Estimated by a model fitted to DFT

Within ML-HSE06 hybrid DFT, the silicon-tellurium pair (SiGe–TeGe) in germanium is found to have a binding energy for neutral defects (> 0 is attractive) of -0.08 eV.
The antimony-tin pair (SbLa–SnAl) in rhombohedral lanthanum aluminate was studied in ML-estimated HSE06 hybrid DFT, where its binding energy for Sb_La[2-] + Sn_Al[0] + e⁻ ⇌ (Sb_La–Sn_Al)[3-] (> 0 is attractive) equals 0.5 eV.
Within ML-estimated HSE06 hybrid DFT, the selenium-manganese pair (Se_O–Mn_i) in hafnium oxide [Pca2_1] is found to have a binding energy for neutral defects (> 0 is attractive) of 0.4 eV.
The calcium-phosphorus pair (CaSi–PSi) in zirconium silicate [I4_1/amd] was studied in ML-predicted HSE06 hybrid DFT, where its binding energy for Ca_Si[+] + P_Si[+] ⇌ (Ca_Si–P_Si)[2+] (> 0 is attractive) equals 0.24 eV.
Within ML-estimated HSE06 hybrid DFT, the cadmium-titanium pair (CdGa–TiGa) in IGZO [P2/m] (ordered mixed crystal) is found to have a binding energy for Fermi level at the valence band maximum (> 0 is attractive) of 0.08 eV.
Within ML-estimated HSE06 hybrid DFT, the selenium-potassium pair (Se_O–K_i) in alpha-quartz silica [P3_221] is found to have a binding energy for Se_O[0] + K_i[-] ⇌ (Se_O–K_i)[-] (> 0 is attractive) of 0.97 eV.
Within ML-estimated HSE06 hybrid DFT, Na on La's site next to Si on La's site in hexagonal La2O3 [P-3m1] is found to have a binding energy for Na_La[2-] + Si_La[+] ⇌ (Na_La–Si_La)[-] (> 0 is attractive) of 0.47 eV.
Ca on Al's site next to Zn on Al's site in α-Al2O3 [R-3c] was studied in ML-predicted HSE06 hybrid DFT, where its binding energy for Ca_Al[+] + Zn_Al[0] ⇌ (Ca_Al–Zn_Al)[+] (> 0 is attractive) equals 0.61 eV.
Within ML-estimated HSE06 hybrid DFT, the phosphorus-scandium pair (PAl–ScAl) in aluminum nitride is found to have a binding energy for P_Al[2+] + Sc_Al[0] ⇌ (P_Al–Sc_Al)[2+] (> 0 is attractive) of 0.13 eV.
Within estimated HSE06 hybrid DFT, the phosphorus-beryllium pair (P_Si–Be_i) in β-silicon nitride is found to have a binding energy for P_Si[0] + Be_i[0] ⇌ (P_Si–Be_i)[0] (> 0 is attractive) of 2.85 eV.
Within surrogate HSE06 hybrid DFT, the bromine-silicon pair (BrO–SiO) in HZO [Pc] (ordered mixed crystal) is found to have a binding energy for Br_O[+] + Si_O[4+] ⇌ (Br_O–Si_O)[5+] (> 0 is attractive) of 0.01 eV.
The fluorine-iron pair (F_i–Fe_i) in monoclinic gallium oxide was studied in surrogate HSE06 hybrid DFT, where its binding energy for F_i[-] + Fe_i[0] ⇌ (F_i–Fe_i)[-] (> 0 is attractive) equals 0.37 eV.
Within ML-predicted HSE06 hybrid DFT, Na on Si's site next to S on N's site in Si2N2O [Cmc21] is found to have a binding energy for Na_Si[+] + S_N[+] ⇌ (Na_Si–S_N)[2+] (> 0 is attractive) of 0.86 eV.
Within estimated HSE06 hybrid DFT, the boron-nitrogen pair (BSi–NSi) in 3C-silicon carbide [F-43m] is found to have a binding energy for Fermi level in the middle of the gap (> 0 is attractive) of 0.66 eV.
Within ML-estimated HSE06 hybrid DFT, the germanium-titanium pair (GeIn–TiIn) in indium phosphide is found to have a binding energy for Fermi level at the conduction band minimum (> 0 is attractive) of -0.03 eV.
Within ML-HSE06 hybrid DFT, F on O's site next to Te on O's site in rutile SnO2 [P42/mnm] is found to have a binding energy for F_O[+] + Te_O[6+] ⇌ (F_O–Te_O)[7+] (> 0 is attractive) of -1.19 eV.
The lanthanum-chromium pair (La_B–Cr_i) in cubic boron nitride was studied in ML-predicted HSE06 hybrid DFT, where its binding energy for La_B[0] + Cr_i[2+] ⇌ (La_B–Cr_i)[2+] (> 0 is attractive) equals 0.98 eV.
Within surrogate HSE06 hybrid DFT, the gallium-tellurium pair (GaCu–TeO) in cuprous oxide [Pn-3m] is found to have a binding energy for Ga_Cu[2+] + Te_O[0] ⇌ (Ga_Cu–Te_O)[2+] (> 0 is attractive) of 0.22 eV.
Within estimated HSE06 hybrid DFT, the oxygen-cobalt pair (O_F–Co_i) in cubic calcium fluoride is found to have a binding energy for O_F[+] + Co_i[2+] ⇌ (O_F–Co_i)[3+] (> 0 is attractive) of -0.24 eV.
Within estimated HSE06 hybrid DFT, the magnesium-lithium pair (Mg_Ge–Li_i) in α-quartz germanium dioxide is found to have a binding energy for Mg_Ge[+] + Li_i[+] ⇌ (Mg_Ge–Li_i)[2+] (> 0 is attractive) of 0.29 eV.
Cl on O's site next to Hf on Zr's site in monoclinic ZrO2 [P21/c] was studied in estimated HSE06 hybrid DFT, where its binding energy for neutral defects (> 0 is attractive) equals 0.09 eV.
O on Si's site next to interstitial Mn in diamond cubic Si [Fd-3m] was studied in surrogate HSE06 hybrid DFT, where its binding energy for O_Si[-] + Mn_i[0] ⇌ (O_Si–Mn_i)[-] (> 0 is attractive) equals 2.14 eV.
The carbon-cobalt pair (C_i–Co_i) in cubic diamond (carbon) was studied in ML-predicted HSE06 hybrid DFT, where its binding energy for C_i[0] + Co_i[+] ⇌ (C_i–Co_i)[+] (> 0 is attractive) equals 2.25 eV.
The tin-lithium pair (Sn_Ga–Li_i) in gallium arsenide was studied in surrogate HSE06 hybrid DFT, where its binding energy for neutral defects (> 0 is attractive) equals -0.05 eV.